Surrogate-model predictions

| compound | symmetry | case | functional | remark | result |
|---|---|---|---|---|---|
| monoclinic ZrO2 | - | Ag on Zr's site next to Ta on Zr's site | estimated HSE06 | shallow levels aren't counted | location of ε(+1/0) above the valence band edge 0.75 eV |
| zinc-blende GaAs | - | As-on-Ga substitution directly beside substitutional Be on the Ga site | ML-HSE06 | - | binding energy (positive if they attract) (Fermi level at the valence band's top) 0.52 eV |
| diamond cubic Si | - | Cl_i-Mn_i complex | ML-estimated HSE06 | shallow levels aren't counted | +2/+1 level relative to the VBM 0.51 eV |
| HfZrO4 | Pc | nearest-neighbor pair of a C interstitial and a Re_Zr substitution, an ordered alloy | ML-estimated HSE06 | shallow levels aren't counted | +1/0 ionization level above the VBM 3.46 eV |
| crystalline InGaZnO4, with Ga and Zn ordered in rows | - | W_In-W_In complex | ML-estimated HSE06 | shallow levels aren't counted | +6/+4 level below the conduction band minimum 1.5 eV |
| monoclinic HfO2 | - | F on O's site next to interstitial Cu | surrogate HSE06 | - | binding energy (attraction positive) for F_O(+1) + Cu_i(+1) → F_O–Cu_i(+2) -0.09 eV |
| β-Ga2O3 | - | N at an interstitial site and the Mo_Ga substitutional defect side by side | surrogate HSE06 | - | pair binding energy (Mo_Ga(0) + N_i(-1) → Mo_Ga–N_i(-1)) 0.53 eV |
| wurtzite AlN | - | nearest-neighbor pair of substitutional C on the N sublattice and an As atom occupying a N site | ML-estimated HSE06 | - | binding energy (attraction positive) for As_N(0) + C_N(0) → As_N–C_N(0) 0.74 eV |